# Surrogate-model predictions for materials that may not exist (not simulated directly)

Within an ML model of a dielectric-dependent hybrid with spin–orbit coupling, LaAl0.75Lu0.25O3/KTa0.75Nb0.25O3 on SrTiO3(001) (remark: this method failed a lab check) is found to have a valence band discontinuity ΔE$_{v}$ (positive if higher in LaAl$_{0.75}$Lu$_{0.25}$O$_{3}$) of 0.35 eV.
Within an ML model of a dielectric-dependent hybrid with spin–orbit coupling, the interface of NaTaO$_{3}$ with Bi$_{0.5}$La$_{0.5}$LuO$_{3}$ on a (001) CaTiO$_{3}$ substrate (remark: this method failed a lab check) is found to have a valence band discontinuity ΔE$_{v}$ (positive if higher in NaTaO$_{3}$) of -1.56 eV.
Within an ML model of a dielectric-dependent hybrid with spin–orbit coupling, BaZr0.5Sn0.5O3/SrSnO3 on GdScO3(001) (remark: this method failed a lab check) is found to have a valence band discontinuity ΔE$_{v}$ (positive if higher in BaZr$_{0.5}$Sn$_{0.5}$O$_{3}$) of 0.19 eV.
Within an ML model of a dielectric-dependent hybrid with spin–orbit coupling, the interface of LaGaO$_{3}$ with LaAlO$_{3}$ on a (001) PbGeO$_{3}$ substrate (remark: this method failed a lab check) is found to have a valence band discontinuity ΔE$_{v}$ (positive if higher in LaGaO$_{3}$) of -0.09 eV.
the interface of Y$_{0.5}$La$_{0.5}$ScO$_{3}$ with SrZrO$_{3}$ on a (001) SrTiO$_{3}$ substrate was studied in an ML model of a dielectric-dependent hybrid with spin–orbit coupling (remark: this method failed a lab check), where its valence band discontinuity ΔE$_{v}$ (positive if higher in La$_{0.5}$Y$_{0.5}$ScO$_{3}$) equals 0.55 eV.
the interface of Pb$_{0.5}$Ba$_{0.5}$HfO$_{3}$ with SrZrO$_{3}$ on a (001) Ba$_{0.5}$Pb$_{0.5}$Hf$_{0.75}$Sn$_{0.25}$O$_{3}$ substrate was studied in an ML model of a dielectric-dependent hybrid with spin–orbit coupling (remark: this method failed a lab check), where its valence band discontinuity ΔE$_{v}$ (positive if higher in Ba$_{0.5}$Pb$_{0.5}$HfO$_{3}$) equals 0.82 eV.
the interface of Ca$_{0.5}$Ba$_{0.5}$HfO$_{3}$ with CaZrO$_{3}$ on a (001) LaInO$_{3}$ substrate was studied in an ML model of a dielectric-dependent hybrid with spin–orbit coupling (remark: this method failed a lab check), where its valence band discontinuity ΔE$_{v}$ (positive if higher in Ba$_{0.5}$Ca$_{0.5}$HfO$_{3}$) equals -0.08 eV.
the interface of Ag$_{0.5}$K$_{0.5}$TaO$_{3}$ with CaTi$_{0.25}$Zr$_{0.75}$O$_{3}$ on a (001) PbSn$_{0.5}$Ti$_{0.5}$O$_{3}$ substrate was studied in an ML model of a dielectric-dependent hybrid with spin–orbit coupling (remark: this method failed a lab check), where its valence band discontinuity ΔE$_{v}$ (positive if higher in K$_{0.5}$Ag$_{0.5}$TaO$_{3}$) equals 0.49 eV.
the interface of β-In$_{0.5}$Al$_{0.5}$GaO$_{3}$ with β-Ga$_{1.75}$In$_{0.25}$O$_{3}$ on a (−201) β-Al$_{0.25}$Ga$_{1.75}$O$_{3}$ substrate was studied in an ML model of a dielectric-dependent hybrid with spin–orbit coupling (remark: this method failed a lab check), where its valence band discontinuity ΔE$_{v}$ (positive if higher in β-Al$_{0.5}$In$_{0.5}$GaO$_{3}$) equals 0.27 eV.
Within an ML model of a dielectric-dependent hybrid with spin–orbit coupling, the interface of BiLu$_{0.5}$Sc$_{0.5}$O$_{3}$ with PbTiO$_{3}$ on a (001) SrTiO$_{3}$ substrate (remark: this method failed a lab check) is found to have a valence band discontinuity ΔE$_{v}$ (positive if higher in BiSc$_{0.5}$Lu$_{0.5}$O$_{3}$) of -0.11 eV.
Within an ML model of a dielectric-dependent hybrid with spin–orbit coupling, the interface of LaScO$_{3}$ with PbTi$_{0.5}$Sn$_{0.5}$O$_{3}$ on a (001) La$_{0.5}$Bi$_{0.5}$ScO$_{3}$ substrate (remark: this method failed a lab check) is found to have a valence band discontinuity ΔE$_{v}$ (positive if higher in LaScO$_{3}$) of -0.83 eV.
β-Al0.5In0.5GaO3/β-Al0.75In0.25GaO3 on β-Ga2O3(−201) was studied in an ML model of a dielectric-dependent hybrid with spin–orbit coupling (remark: this method failed a lab check), where its valence band discontinuity ΔE$_{v}$ (positive if higher in β-Al$_{0.5}$In$_{0.5}$GaO$_{3}$) equals 0.36 eV.
the interface of β-In$_{0.5}$Al$_{0.5}$GaO$_{3}$ with β-Ga$_{1.75}$In$_{0.25}$O$_{3}$ on a (−201) β-Al$_{0.25}$In$_{0.25}$Ga$_{1.5}$O$_{3}$ substrate was studied in an ML model of a dielectric-dependent hybrid with spin–orbit coupling (remark: this method failed a lab check), where its valence band discontinuity ΔE$_{v}$ (positive if higher in β-Al$_{0.5}$In$_{0.5}$GaO$_{3}$) equals 0.25 eV.
Within an ML model of a dielectric-dependent hybrid with spin–orbit coupling, Ba0.5Pb0.5SnO3/KTa0.75Nb0.25O3 on SrTiO3(001) (remark: this method failed a lab check) is found to have a valence band discontinuity ΔE$_{v}$ (positive if higher in Ba$_{0.5}$Pb$_{0.5}$SnO$_{3}$) of 0.47 eV.
the interface of BaTi$_{0.5}$Zr$_{0.5}$O$_{3}$ with Pb$_{0.5}$Ba$_{0.5}$TiO$_{3}$ on a (001) SrHfO$_{3}$ substrate was studied in an ML model of a dielectric-dependent hybrid with spin–orbit coupling (remark: this method failed a lab check), where its valence band discontinuity ΔE$_{v}$ (positive if higher in BaZr$_{0.5}$Ti$_{0.5}$O$_{3}$) equals -0.77 eV.
Within an ML model of a dielectric-dependent hybrid with spin–orbit coupling, the interface of β-AlGa$_{0.75}$In$_{0.25}$O$_{3}$ with β-Ga$_{2}$O$_{3}$ on a (−201) β-Al$_{1.25}$In$_{0.25}$Ga$_{0.5}$O$_{3}$ substrate (remark: this method failed a lab check) is found to have a valence band discontinuity ΔE$_{v}$ (positive if higher in β-AlIn$_{0.25}$Ga$_{0.75}$O$_{3}$) of -0.02 eV.